Formula	Symmetry	Case	Functional	Remark	Result
molybdenum (Mo)	-	Sn at infinite dilution	ML-r2SCAN	-	heat of solution from its element 0.6 eV
SrBeSi2Te4Au4Se4	P21/m	Au on Si's site	ML-HSE06	further charges may be stable	transition level above valence band (+1/0) 0.1 eV
BaMg4O9	P2/c	(021) slab	ML-r²SCAN+U	-	ionization potential 4.8 eV
a-GeSbSe (atomic ratio Ge:Sb:Se = 59:11:30)	-	-	an ML model of a learned potential	-	density 4.9 g/cm³
Ag2CaF4	Cmmm	-	ML-r2SCAN	-	static dielectric constant 7
Ba3Sr3Sb2P4	P-62m	-	ML-r²SCAN+rVV10	-	shear modulus 22 GPa
Mg2ZnSnF8	Cmmm	(131) slab	ML-r2SCAN	-	surface energy 0.4 J/m2
PbGe6S14	P1	-	ML-HSE06	-	predicted band gap 2.4 eV
Fe7GaAl4	P4/mmm	(001) slab	ML-r2SCAN	-	surface energy 1.9 J/m2
Sr2Hg2O2TeSe	P3m1	-	ML-r2SCAN	-	electron effective mass 0.18 m_e
CsDyS4	P4/nbm	-	ML-HSE06	4f levels left out	predicted band gap 1.9 eV
Tl5Cu4Te6Se4	Imm2	(010) surface	ML-r2SCAN	-	work function 4.9 eV
manganous phosphate (Mn3(PO4)2)	P2_1/c	(201) slab, from the bulk band edges	ML-r²SCAN+U	-	ionization potential 6.8 eV
Na2Al2Te3S	C2	-	ML-r²SCAN+rVV10	-	hole mass 0.9 m_e
a-Hf–Zr–Y–O (27.5 at.% Hf, 5 at.% Zr, 1 at.% Y and 66.5 at.% O)	-	-	ML-r2SCAN	a learned potential made the glass	static dielectric constant 20
Ba3Ca2Mg2Rh4	P-3m1	-	ML-r2SCAN	-	plasma frequency 2.5 eV